Estimated by a model fitted to DFT

| Crystal | Space group | Case | Functional | Result |
|---|---|---|---|---|
| TiO2 | I41/amd | +5 state of diffusing Ta interstitials, anatase | surrogate HSE06 | kinetic barrier to long-range diffusion 2.38 eV |
| BN | F-43m | Y hopping via vacancies, zinc-blende, on B's site, paired with a vacancy of B, charge -3 | ML-r2SCAN | long-range migration barrier 3.65 eV |
| ZrN | - | Cr on the N site paired with a N vacancy, rock-salt | ML-estimated r2SCAN | migration barrier 4.26 eV |
| AlN | P63mc | P migration by the interstitial mechanism, wurtzite, charge +5 | estimated HSE06 | long-range migration barrier 2.88 eV |
| ZrO2 | - | +2 state of Fe interstitial, monoclinic | ML-predicted HSE06 | activation energy for migration 3.2 eV |
| SiC | F-43m | N(i) [-2], 3C | surrogate r2SCAN | kinetic barrier to long-range diffusion 2.25 eV |
| hafnon, HfSiO4 | - | diffusing W interstitials with charge 0 | ML-HSE06 | kinetic barrier to long-range diffusion 1.18 eV |
| Y2O3 | Ia-3 | As in interstitial configuration, q = +1, bixbyite | ML-estimated r2SCAN | hopping barrier for long-range diffusion 1.04 eV |
| Sc2O3 | Ia-3 | migration of interstitial Hf, bixbyite, charge +4 | ML-r2SCAN | hopping barrier for long-range diffusion 2.38 eV |
| zinc-blende ZnS | - | Ti substituting Zn and migrating via a Zn vacancy, q = 0 | estimated HSE06 | migration barrier 1.55 eV |
| Y3Al5O12 | Ia-3d | migration of interstitial Pd, garnet, charge +2 | ML-r2SCAN | long-range migration barrier 0.99 eV |
| W | Im-3m | C on W moving with a neighbouring V_W, bcc | surrogate r2SCAN | migration barrier 1.9 eV |
| GeO2 | P3121 | B migration by the interstitial mechanism, α-quartz, charge 0 | ML-estimated r2SCAN | migration barrier 1.78 eV |
| WS2 | - | Cu_int(+2), bulk 2H | ML-estimated r2SCAN | migration barrier 0.61 eV |
| fluorite CaF2 | - | Pt(i) [+2] | ML-predicted r2SCAN | kinetic barrier to long-range diffusion 2.09 eV |
| C | - | +1 state of La atom at an interstitial site, diamond-cubic | ML-predicted r2SCAN | migration barrier 3.2 eV |
| GaP | - | diffusing Hf interstitials with charge +2, zinc-blende | ML-predicted r2SCAN | migration barrier 1.58 eV |
| ZnTe | - | vacancy-mediated Ge_Zn (V_Zn partner) in the 0 charge state, zinc-blende | ML-r2SCAN | kinetic barrier to long-range diffusion 1.61 eV |
| GaSb | - | Zr(i) in charge state 0, zinc-blende | estimated r2SCAN | migration barrier 1.36 eV |
| Al2O3 | R-3c | Mn_i(+2), corundum | surrogate r2SCAN | migration barrier 3.21 eV |
| Ge | - | Sb_Ge–V_Ge complex carrying total charge +2, diamond-cubic | ML-HSE06 | migration enthalpy 1.22 eV |
| CoSi2 | Fm-3m | Ag migration by the vacancy mechanism, fluorite-type, on Si's site, paired with a vacancy of Si | ML-predicted r2SCAN | migration barrier 1.88 eV |
| GaN | - | Mo on the Ga site paired with a Ga vacancy in charge state 0, wurtzite | estimated r2SCAN | hopping barrier for long-range diffusion 2.86 eV |
| Al | Fm-3m | Ti_Al–V_Al complex, fcc | estimated r2SCAN | kinetic barrier to long-range diffusion 1.52 eV |
| SiGe | F-43m | C migration by the interstitial mechanism, ordered zinc-blende, charge +2 | estimated HSE06 | migration barrier 0.75 eV |
| LaAlO3 | - | interstitial Cr carrying total charge 0, rhombohedral | ML-estimated HSE06 | long-range migration barrier 1.33 eV |
| In2O3 | Ia-3 | N_i carrying total charge -1, bixbyite | ML-estimated HSE06 | hopping barrier for long-range diffusion 2.03 eV |
| CdTe | F-43m | Pd_i, q = 0, zinc-blende | ML-HSE06 | diffusion barrier 0.47 eV |
| YF3 | Pnma | interstitial Ga in charge state +1, orthorhombic | surrogate r2SCAN | rate-limiting migration barrier 0.99 eV |
| HfO2 | P21/c | +3 state of the Co interstitial, monoclinic | estimated r2SCAN | hopping barrier for long-range diffusion 3.73 eV |
| AlAs | - | C_As–V_As complex with charge -2, zinc-blende | ML-r2SCAN | diffusion barrier 2.61 eV |
| Si3N4 | - | P_int, q = +3, β-phase | estimated r2SCAN | migration barrier 0.65 eV |